Estimated by a model fitted to DFT

Calculations on Pm-3m PdCu3(100) on C2/c Ta6S(10-1) with ML-r2SCAN+rVV10 yield an ideal work of separation (W_sep) of 3.67 J/m^2.
Calculations on PdS (101) covered by RuO2 (110) with ML-r2SCAN+rVV10 (remark: this method failed a lab check: work of separation) yield an ideal work of separation (W_sep) of 1.44 J/m^2.
With ML-r2SCAN+rVV10, we obtain for Ba2Bi2O5 (10-1) covered by BaSe3 (101) an ideal work of separation (W_sep) of 0.66 J/m^2.
Calculations on NbRuSb (110) covered by Cr (110) with ML-r2SCAN+rVV10 (remark: this method failed a lab check: work of separation) yield an ideal work of separation (W_sep) of 3.71 J/m^2.
With ML-r2SCAN+rVV10, we obtain for TbZn (110) covered by MgPd (110) an ideal work of separation (W_sep) of 2.28 J/m^2.
With ML-r2SCAN+rVV10, we obtain for HfO2 (010) (Pbca) covered by rhombohedral Ga2O3 (01-12) an ideal work of separation (W_sep) of 3.02 J/m^2.
Calculations on YAg (111) covered by Cu3Al (100) with ML-r2SCAN+rVV10 yield an ideal work of separation (W_sep) of 2.58 J/m^2.
With ML-r2SCAN+rVV10, we obtain for NbIr (110) covered by WN (10-10) an ideal work of separation (W_sep) of 3.34 J/m^2.
Calculations on PtGe (011) covered by TaO2 (110) with ML-r2SCAN+rVV10 yield an ideal work of separation (W_sep) of 1.15 J/m^2.
With ML-r2SCAN+rVV10, we obtain for a Ga (010)/RuSi (110) stack (remark: this method has passed no lab check, and failed one on pairs that react) a separation work of 2.4 J/m^2.
With ML-r2SCAN+rVV10, we obtain for P-62m Pd2Si(10-10) on P63mc GaN(10-10) (remark: this method failed a lab check: work of separation) an ideal work of separation (W_sep) of 2.29 J/m^2.
Calculations on I4/mmm In(001) on R-3c Ga2O3(01-12) with ML-r2SCAN+rVV10 (remark: this method failed a lab check: work of separation) yield an ideal work of separation (W_sep) of 0.87 J/m^2.
Calculations on PbClF (001) covered by Ge (111) with ML-r2SCAN+rVV10 yield an ideal work of separation (W_sep) of 0.44 J/m^2.
Calculations on BaO (100) covered by Bi2Al4O9 (010) with ML-r2SCAN+rVV10 yield an ideal work of separation (W_sep) of 0.59 J/m^2.
Calculations on MgB9N (0001) covered by ScSe (100) with ML-r2SCAN+rVV10 (remark: this method failed a lab check: work of separation) yield an ideal work of separation (W_sep) of 1.36 J/m^2.
Calculations on Cu (110) covered by HoTe (100) with ML-r2SCAN+rVV10 yield an ideal work of separation (W_sep) of 1.78 J/m^2.
With ML-r2SCAN+rVV10, we obtain for Pm-3m YB6(111) on R-3m PdCoO2(0001) an ideal work of separation (W_sep) of 4.68 J/m^2.
With ML-r2SCAN+rVV10, we obtain for AgCoO2 (10-10) covered by PrMg2 (110) (remark: this method failed a lab check: work of separation) an ideal work of separation (W_sep) of 2.88 J/m^2.
Calculations on LaB6 (111) covered by B13C2 (0001) with ML-r2SCAN+rVV10 yield an ideal work of separation (W_sep) of 3.46 J/m^2.
With ML-r2SCAN+rVV10, we obtain for R-3c Fe2O3(01-12) on Fm-3m Ar(110) an ideal work of separation (W_sep) of 0.22 J/m^2.
With ML-r2SCAN+rVV10, we obtain for NaCl (110) covered by Ca (111) (remark: this method failed a lab check: work of separation) an ideal work of separation (W_sep) of 0.41 J/m^2.
Calculations on Sr2Ta2O7 (010) covered by TiIr3 (110) with ML-r2SCAN+rVV10 (remark: this method failed a lab check: work of separation) yield an ideal work of separation (W_sep) of 1.62 J/m^2.
Calculations on Th2N2Te (103) covered by ZrTe3 (001) with ML-r2SCAN+rVV10 (remark: this method failed a lab check: work of separation) yield an ideal work of separation (W_sep) of 0.56 J/m^2.
Calculations on Pm-3m AuZn(111) on Fm-3m Au(111) with ML-r2SCAN+rVV10 yield an ideal work of separation (W_sep) of 2.16 J/m^2.
Calculations on V6C5 (0001) covered by TiRu (100) with ML-r2SCAN+rVV10 yield an ideal work of separation (W_sep) of 5.61 J/m^2.
Calculations on CoAsS (010) covered by CuAu (001) with ML-r2SCAN+rVV10 (remark: this method failed a lab check: work of separation) yield an ideal work of separation (W_sep) of 2.13 J/m^2.
Calculations on cubic ZrO2 (110) covered by Nb3Te (100) with ML-r2SCAN+rVV10 (remark: this method failed a lab check: work of separation) yield an ideal work of separation (W_sep) of 2.6 J/m^2.
Calculations on CoAl (111) covered by Pt2Ge3 (100) with ML-r2SCAN+rVV10 yield an ideal work of separation (W_sep) of 4.23 J/m^2.
Calculations on Rb2O (111) covered by RbHoSe2 (10-14) with ML-r2SCAN+rVV10 yield an ideal work of separation (W_sep) of 0.44 J/m^2.
With ML-r2SCAN+rVV10, we obtain for FeSe2 (001) covered by Sn (100) (remark: this method failed a lab check: work of separation) an ideal work of separation (W_sep) of 1.13 J/m^2.
Calculations on DyH2 (110) covered by NiSi2 (110) with ML-r2SCAN+rVV10 yield an ideal work of separation (W_sep) of 2.01 J/m^2.
With ML-r2SCAN+rVV10, we obtain for SrTe (100) covered by Ag2O (100) an ideal work of separation (W_sep) of 1.67 J/m^2.